Estimates from a network trained on simulations:

[ML-r2SCAN meta-GGA] Pb4Fe(SO4)2(OH)6 (P-1): estimated band gap E_g = 1.46 eV
[ML-r2SCAN+U] GeCeO(PO4) (P-1): estimated band gap E_g = 1.84 eV
[ML-r2SCAN meta-GGA] Ti2WSi2 (I4/mmm): estimated band gap E_g = 0.00 eV
[ML-r2SCAN meta-GGA] LaMgSnGe3Rh4 (R-3m): estimated band gap E_g = 0.00 eV